melt-quenched amorphous Zr24Ta8O68 / ML-r2SCAN with HSE06's shift (remark: a learned potential made the glass; this method failed a lab check) / predicted Eg (Tauc) 4.88 eV
melt-quenched amorphous Sc–Si–O–N (23.7 at.% Sc, 15.2 at.% Si, 51.3 at.% O and 9.8 at.% N) / ML-r2SCAN with HSE06's shift (remark: a learned potential made the glass; this method failed a lab check) / predicted Eg (Tauc) 4.71 eV
melt-quenched amorphous SiTeSe (atomic ratio Si:Te:Se = 8:17:75) / ML-r2SCAN with HSE06's shift (remark: a learned potential made the glass; this method failed a lab check) / predicted Eg (Tauc) 1.13 eV
melt-quenched amorphous Al15.5Ta13.2Si5.1O66.3 / ML-r2SCAN with HSE06's shift (remark: a learned potential made the glass; this method failed a lab check) / predicted Eg (Tauc) 4.99 eV
melt-quenched amorphous GeAsTeSe (atomic ratio Ge:As:Te:Se = 46:15:18:21) / ML-r2SCAN with HSE06's shift (remark: a learned potential made the glass; this method failed a lab check) / predicted Eg (Tauc) 0.52 eV
melt-quenched amorphous Hf14.56Nb11.33La5.5Si0.97O67.64 / ML-r2SCAN with HSE06's shift (remark: a learned potential made the glass; this method failed a lab check) / predicted Eg (Tauc) 4.48 eV
melt-quenched amorphous Ta16.5Si10.7Zr3.4O69.4 / ML-r2SCAN with HSE06's shift (remark: a learned potential made the glass; this method failed a lab check) / predicted Eg (Tauc) 4.98 eV
melt-quenched amorphous K29.9Zr14.7Lu4.4O51 / ML-r2SCAN with HSE06's shift (remark: a learned potential made the glass; this method failed a lab check) / predicted Eg (Tauc) 4.46 eV
melt-quenched amorphous GaTeSe (atomic ratio Ga:Te:Se = 7:8:85) / ML-r2SCAN with HSE06's shift (remark: a learned potential made the glass; this method failed a lab check) / predicted Eg (Tauc) 1.18 eV
melt-quenched amorphous Ge22.1Al13.5O64.4 / ML-r2SCAN with HSE06's shift (remark: a learned potential made the glass; this method failed a lab check) / predicted Eg (Tauc) 4.49 eV
melt-quenched amorphous Nb23.9Al4.3Ba2.8O69 / ML-r2SCAN with HSE06's shift (remark: a learned potential made the glass; this method failed a lab check) / predicted Eg (Tauc) 4.27 eV
melt-quenched amorphous Si25.1Na6.5Al4.2Zn2.3O62 / ML-r2SCAN with HSE06's shift (remark: a learned potential made the glass; this method failed a lab check) / predicted Eg (Tauc) 5.90 eV
melt-quenched amorphous Ga31.6Ta6O62.4 / ML-r2SCAN with HSE06's shift (remark: a learned potential made the glass; this method failed a lab check) / predicted Eg (Tauc) 4.18 eV
melt-quenched amorphous Ti18.8Zr7.8Ta5.8O67.6 / ML-r2SCAN with HSE06's shift (remark: a learned potential made the glass; this method failed a lab check) / predicted Eg (Tauc) 4.17 eV
amorphous Al67La18Sr15 oxide / ML-r2SCAN with HSE06's shift (remark: a learned potential made the glass; this method failed a lab check) / predicted Eg (Tauc) 5.88 eV
melt-quenched amorphous GeTeSeS (atomic ratio Ge:Te:Se:S = 16:9:57:18) / ML-r2SCAN with HSE06's shift (remark: a learned potential made the glass; this method failed a lab check) / predicted Eg (Tauc) 1.56 eV
amorphous Si46Ta9Te45 / ML-r2SCAN with HSE06's shift (remark: a learned potential made the glass; this method failed a lab check) / predicted Eg (Tauc) 1.12 eV
melt-quenched amorphous InGeSi (atomic ratio In:Ge:Si = 10:51:39) / ML-r2SCAN with HSE06's shift (remark: a learned potential made the glass; this method failed a lab check) / predicted Eg (Tauc) 0.72 eV
amorphous Zr10Te69S21 / ML-r2SCAN with HSE06's shift (remark: a learned potential made the glass; this method failed a lab check) / predicted Eg (Tauc) 0.65 eV
amorphous P76Hf24 oxide / ML-r2SCAN with HSE06's shift (remark: a learned potential made the glass; this method failed a lab check) / predicted Eg (Tauc) 6.66 eV
amorphous Si69La31 oxide / ML-r2SCAN with HSE06's shift (remark: a learned potential made the glass; this method failed a lab check) / predicted Eg (Tauc) 6.53 eV
melt-quenched amorphous Ge11.1Ti10.4Ta10.1O68.4 / ML-r2SCAN with HSE06's shift (remark: a learned potential made the glass; this method failed a lab check) / predicted Eg (Tauc) 4.49 eV
amorphous Hf63W37 oxynitride with 16% N / ML-r2SCAN with HSE06's shift (remark: a learned potential made the glass; this method failed a lab check) / predicted Eg (Tauc) 3.57 eV
melt-quenched amorphous Si–Sn–W–O–N (24.2 at.% Si, 7.2 at.% Sn, 4.7 at.% W, 37.7 at.% O and 26.2 at.% N) / ML-r2SCAN with HSE06's shift (remark: a learned potential made the glass; this method failed a lab check) / predicted Eg (Tauc) 3.48 eV